This document contains no calculations or measurements, only machine-learned estimates of what each named method would give. Some random noise has been added.

The surrogate r2SCAN functional places the relaxed separation energy per unit area for the Ag(111)/orthorhombic perovskite-type LaInO3(010) stack with C impurities at 4.9e14 cm⁻² between the layers (remark: not checked against measurements) at 0.0 J/m2.
With the surrogate r2SCAN functional, the interfacial work of separation for an overlayer of Pt(001) on lithium niobate-type LiNbO3(11-20) with a sheet density of 2.4e14 N atoms per cm² at the buried interface (remark: not checked against measurements) works out to about 0.2 J/m2.
The surrogate r2SCAN number for the relaxed adhesion energy (work per area to split the interface, minimized over which surface keeps the impurity) of Cu(001) in contact with ζ-Fe2N-type Mo2C(111) across an interface containing N at a dose of 8.2e14 cm^-2 (remark: not checked against measurements) is about 1.7 J/m².
The relaxed separation work that surrogate r2SCAN assigns to the Ta(110)-on-B-type pentoxide-type Ta2O5(100) interface carrying an amount of B equivalent to 1.10 ML (remark: not checked against measurements) is about 0.8 J/m2.
Result for the Pb(001)-on-B-ended aluminium diboride-type NbB2(0001) interface carrying C at a coverage of 0.62 ML (remark: not checked against measurements), surrogate r2SCAN level, work of separation (relaxed, with the impurity staying on whichever surface gives the lower energy): about 0.4 J/m².
Checked the surrogate r2SCAN+rVV10 work of separation for Sn(100) on FeB-type HfSi(210) with C at a coverage of 0.25 ML where the two meet (remark: this method has passed no lab check, and failed one on pairs that react) and got 1.30 J/m².
With surrogate r2SCAN+rVV10, the separation energy per unit area (after relaxation, impurity kept on the side that minimizes the energy) for a layer of NiAl(110) on a substrate of fluorite-type NiSi2(110) with 3.9 atoms/nm² of O sandwiched between them (remark: this method has passed no lab check, and failed one on pairs that react) is about 2.00 J/m².
The table lists the surrogate r2SCAN work of separation for an interface holding N at 2.9 atoms per nm² between CuPd(110) and spinel-type ZnGa2O4(001) (remark: not checked against measurements) as 0.84 J/m².
Checked the surrogate r2SCAN film-substrate work of separation (including relaxation, with the impurity remaining on the surface where it is more stable) for the interface between Os(0001) and Fe2P-type Pd2Si(11-21) containing 0.50 ML of Cr (remark: not checked against measurements) and got about 3.21 J/m2.
Note on the Ir(111)/ruthenium diboride-type OsB2(210) boundary decorated with S at an areal density of 10.0 nm^-2 (remark: not checked against measurements): relaxed separation work with surrogate r2SCAN is about 1.4 J/m2.
